{"compound": "C9H18Cl4O2", "space_group": "P-1", "method": "ML-r²SCAN+rVV10", "hole eff. mass [m₀]": 12.1}
{"compound": "Ba3Ta2FeClO9", "space_group": "P-3m1", "method": "ML-r²SCAN", "hole eff. mass [m₀]": 2.34}
{"compound": "zinc calcium telluride ZnCa2Te3", "space_group": "P63mc", "method": "ML-r²SCAN, without spin-orbit coupling, averaged at 300 K", "direction-averaged hole mass [m₀]": 0.59}
{"compound": "CsH2OI", "space_group": "Pmma", "method": "ML-r²SCAN+rVV10", "hole eff. mass [m₀]": 1.99}
{"compound": "K3WOS3I", "space_group": "Pca21", "method": "ML-r²SCAN+rVV10", "hole eff. mass [m₀]": 3.7}
{"compound": "yttrium sodium telluride Y7Na3Te12", "space_group": "P1", "method": "ML-r²SCAN+rVV10", "hole eff. mass [m₀]": 0.62}
{"compound": "iron titanium fluoride FeTi2F11", "space_group": "Ibam", "method": "ML-r²SCAN+U", "hole eff. mass [m₀]": 13.1}
{"compound": "bismuth magnesium oxide Bi2Mg6O9", "space_group": "Aem2", "method": "ML-r²SCAN+U", "hole eff. mass [m₀]": 1.05}
{"compound": "Sr6PN2F3", "space_group": "C2/m", "method": "ML-r²SCAN", "hole eff. mass [m₀]": 7.0}
{"compound": "HfSn(PO4)2", "space_group": "C2/m", "method": "ML-r²SCAN", "hole eff. mass [m₀]": 3.3}
{"compound": "Ba4MnCo2Cu2F18", "space_group": "I4", "method": "ML-r²SCAN+U", "hole eff. mass [m₀]": 15.5}
{"compound": "LiPuAgI3Br3", "space_group": "P-31c", "method": "ML-r²SCAN+rVV10", "hole eff. mass [m₀]": 1.75}
{"compound": "Ba3Ac2Rh3O8F5", "space_group": "P1", "method": "ML-r²SCAN", "hole eff. mass [m₀]": 4.6}
{"compound": "Rb2NaBiF6", "space_group": "Fm-3m", "method": "ML-r²SCAN", "hole eff. mass [m₀]": 4.2}
{"compound": "MoAuAsS", "space_group": "P3m1", "method": "ML-r²SCAN+rVV10", "hole eff. mass [m₀]": 0.73}
{"compound": "potassium barium tin sulfide K6Ba3Sn5S14", "space_group": "R-3m", "method": "ML-r²SCAN+rVV10", "hole eff. mass [m₀]": 3.7}
{"compound": "Mn2Si2O7", "space_group": "C2/m", "method": "ML-r²SCAN+U", "hole eff. mass [m₀]": 3.23}
{"compound": "IrSbS", "space_group": "P213", "method": "ML-r²SCAN", "hole eff. mass [m₀]": 0.52}
{"compound": "barium gallium niobium oxide Ba2GaNbO6", "space_group": "Fm-3m", "method": "ML-r²SCAN", "hole eff. mass [m₀]": 2.03}
{"compound": "C7H11O15S2Lu3", "space_group": "P-1", "method": "ML-r²SCAN+rVV10", "hole eff. mass [m₀]": 15.2}
{"compound": "NaLuO2", "space_group": "I41/amd", "method": "ML-r²SCAN", "hole eff. mass [m₀]": 1.54}
{"compound": "LaAuOS", "space_group": "P21", "method": "ML-r²SCAN", "hole eff. mass [m₀]": 1.16}
{"compound": "cesium thallium iridium fluoride CsTlIrF6", "space_group": "P-1", "method": "ML-r²SCAN", "hole eff. mass [m₀]": 12.5}
{"compound": "Gd2BiBrCl7", "space_group": "P21", "method": "ML-r²SCAN+rVV10", "hole eff. mass [m₀]": 9.5}